Surrogate-model predictions

Q: What does estimated r²SCAN+rVV10 give for TaMoN(001) (P4/nmm) on a SrTiO3(100) (Pm-3m) substrate (remark: this method failed a lab check: work of separation)?
A: The ideal work of separation (W_sep) is 1.63 J/m2.

Task: estimate the estimated r²SCAN+rVV10 result for CoPt(001) (P4/mmm) on a ScRh3(110) (Pm-3m) substrate.
Answer: ideal work of separation (W_sep) 4.55 J/m2

Task: estimate the estimated r²SCAN+rVV10 result for WN(0001) (P-6m2) on a LaRhO3(110) (Pnma) substrate (remark: this method failed a lab check: work of separation).
Answer: ideal work of separation (W_sep) 3.23 J/m2

Q: What does estimated r²SCAN+rVV10 give for I4/mmm Pt2Si(100) on I41/a BaWO4(001) (remark: this method failed a lab check: work of separation)?
A: The ideal work of separation (W_sep) is 0.56 J/m2.